Values estimated by a neural network for real and hypothetical materials (not calculations):

Sn3TeO6 (C2/c), neutral oxygen vacancy (VO), O-rich
functional: ML-r²SCAN+rVV10
formation energy: 3.0 eV

Ca2Zn10Ag6BiPt3 (R-3m)
functional: ML-DFT (r2SCAN)
formation energy: -0.3 eV per atom